crystal	space group	theory	remark	result
a-In0.1Ge0.09Te0.81	-	ML-r2SCAN with HSE06's shift	a learned potential made the glass; this method failed a lab check	estimated Tauc band gap 0.61 eV
Hg3Te2Se	C2	ML-r²SCAN	without LO-TO splitting	highest optical phonon frequency at Γ 190 cm-1
CoKC4O4	C2/c	ML-r²SCAN	-	r2SCAN-calculated ε_inf 2.60
S7MoSi16O48	C2	ML-r2SCAN+U	-	E_f -2.43 eV/atom
InS(010) [Pnnm]/CdSe(10-10) [P6_3mc]	-	ML-r2SCAN+rVV10	this method failed a lab check	ideal work of separation 0.59 J m-2
Ti4NiY	Cmmm	ML-r²SCAN	-	ħω_p 2.76 eV
Cd10As3P2I5	P1	ML-HSE06	-	estimated bandgap 1.70 eV
GaBi3O6	R3	ML-HSE06	-	estimated bandgap 3.36 eV